Machine-learning estimates, not calculations

According to surrogate HSE06, Mg<sub>Hf</sub>–Fe<sub>Hf</sub> in monoclinic HfO<sub>2</sub> has a binding energy (positive if they attract) (Fermi level at the conduction band's bottom) of -0.73 eV. According to ML-estimated HSE06, Nb<sub>Sn</sub>–Mg<sub>Sn</sub> in cassiterite (SnO<sub>2</sub>) has a binding energy (positive if they attract) (between neutral defects) of 2.91 eV. At the ML-predicted HSE06 level, Ta<sub>Ga</sub>–B<sub>Ga</sub> in GaN shows a binding energy (positive if they attract) (B_Ga(0) + Ta_Ga(0) → B_Ga–Ta_Ga(0)) of 0.34 eV. At the ML-HSE06 level, Ga<sub>i</sub>–B<sub>Ga</sub> in monoclinic Ga<sub>2</sub>O<sub>3</sub> shows a binding energy (positive if they attract) (between neutral defects) of 1.97 eV. According to surrogate HSE06, Be on Si's site next to Ca on C's site in 3C-SiC (F-43m) has a binding energy (positive if they attract) (Be_Si(-2) + Ca_C(0) → Be_Si–Ca_C(-2)) of 1.93 eV. At the surrogate HSE06 level, H<sub>i</sub>–O<sub>Zr</sub> in ordered Hf<sub>0.5</sub>Zr<sub>0.5</sub>O<sub>2</sub> (Pc) (ordered alloy phase) shows a binding energy (positive if they attract) (between neutral defects) of 3.29 eV. At the ML-HSE06 level, Sn<sub>Al</sub>–Ag<sub>Al</sub> in α-Al<sub>2</sub>O<sub>3</sub> shows a binding energy (positive if they attract) (between neutral defects) of 5.35 eV. According to ML-estimated HSE06, K<sub>i</sub>–Zr<sub>Ga</sub> in GaP has a binding energy (positive if they attract) (Zr_Ga(0) + K_i(+1) → Zr_Ga–K_i(+1)) of 0.21 eV. According to ML-predicted HSE06, Sn on C's site next to Ti on C's site in C (Fd-3m) has a binding energy (positive if they attract) (Sn_C(0) + Ti_C(0) → Sn_C–Ti_C(0)) of -1.03 eV. At the estimated HSE06 level, Na<sub>Si</sub>–Mg<sub>Si</sub> in alpha-quartz SiO<sub>2</sub> (P3<sub>2</sub>21) shows a binding energy (positive if they attract) (Fermi level at the valence band's top) of 2.6 eV. At the ML-HSE06 level, Sc<sub>Zr</sub>–Be<sub>Zr</sub> in monoclinic ZrO<sub>2</sub> shows a binding energy (positive if they attract) (Be_Zr(+1) + Sc_Zr(-1) → Be_Zr–Sc_Zr(0)) of 0.88 eV. According to ML-estimated HSE06, Va<sub>Mo</sub>–Si<sub>Mo</sub> in molybdenite (MoS<sub>2</sub>) (P6<sub>3</sub>/mmc) has a binding energy (positive if they attract) (Si_Mo(-2) + v_Mo(-1) → Si_Mo–v_Mo(-3)) of 0.47 eV.